Estimated by a model fitted to DFT

formula; symmetry; case; method; remark; result
cubic GaAs; -; complex of an arsenic vacancy defect and interstitial potassium (v_As–K_i); surrogate hybrid DFT (HSE06); shallow levels aren't counted; (0/2-) CTL above the VBM 1.27 eV
alpha-quartz SiO2; -; complex of an arsenic substitutional on oxygen and an yttrium substitutional on silicon (AsO–YSi); ML-hybrid DFT (HSE06); -; binding energy (energy released on pairing) for As_O• + Y_Si× ⇌ (As_O–Y_Si)• 3.71 eV
HfZrO4; Pc; C on Hf's site next to La on Zr's site, an ordered alloy; estimated hybrid DFT (HSE06); -; binding energy (energy released on pairing) for C_Hf• + La_Zr′ ⇌ (C_Hf–La_Zr)× 1.12 eV
zinc-blende ZnSe; -; tin interstitial migration, q=+4; ML-estimated hybrid DFT (HSE06); -; migration barrier 1.74 eV
wurtzite GaN; -; complex of a zinc substitutional on gallium and interstitial chromium (Zn_Ga–Cr_i); ML-estimated hybrid DFT (HSE06); -; binding energy (energy released on pairing) for Zn_Ga′ + Cr_i•• ⇌ (Zn_Ga–Cr_i)• 1.6 eV
monoclinic HfO2; P21/c; complex of a sodium substitutional on hafnium and interstitial nitrogen (Na_Hf–N_i); estimated hybrid DFT (HSE06); shallow levels aren't counted; (1-/2-) CTL above the VBM 2.81 eV
wurtzite ZnO; -; complex of a zirconium substitutional on zinc and interstitial nickel (Zr_Zn–Ni_i); ML-estimated hybrid DFT (HSE06); shallow levels aren't counted; (2+/1+) CTL above the VBM 2.42 eV
romarchite (stannous oxide); -; oxygen-site fluorine next to tin-site rhenium; ML-hybrid DFT (HSE06); -; binding energy (energy released on pairing) for EF at the VBM -0.75 eV